# Learned estimates of DFT results (not first-principles results)

formula  space group  case  theory  remark  result
tetragonal CaGeP  No. 129  -  ML-r2SCAN+rVV10  -  Drude plasma frequency 4.47 eV
amorphous As96Al4 oxynitride with 37% N  -  -  ML-HSE06  a learned potential made the glass  estimated energy gap including band tails 3.20 eV
monoclinic Fe$_{5}$B$_{2}$Pt$_{3}$  No. 5  -  ML-r2SCAN  -  shear modulus μ 65 GPa
interface between Nb(110) and Sn-ended SrSnO$_{3}$(010)  -  -  ML-r2SCAN+rVV10 with HSE06 band edges  -  electron barrier height 0.13 eV
cubic ordered GaSb$_{0.125}$As$_{0.875}$  No. 216  Ga vacancy migration, ion charge: 3, path: the easiest  ML-HSE06 on a learned potential's paths  -  barrier height for migration 1.99 eV
Hg0.25Mg0.75S0.75Te0.25/Zn0.8125Cd0.125Mg0.0625Se on Zn0.75Cd0.25Se(001)  -  -  ML-HSE06 + SOC  this method failed a lab check  CBM of the second layer relative to the first layer 0.24 eV
monoclinic PbS$_{3}$  No. 11  C interstitial defect  an ML model of the study of a defect (r2SCAN+rVV10, against HSE06's band edges)  further charges may be stable  defect formation energy at mid-gap under the most favorable growth conditions 2.11 eV
C2H8Co2O8As2  P21/c  -  ML-r2SCAN+rVV10  -  shear modulus μ 20.6 GPa